Values estimated by a neural network for real and hypothetical materials (not simulated directly)

ML-DFT (r2SCAN) run on Au4Pd7Sc (P-1, #2) finished: shear modulus = 45.7 GPa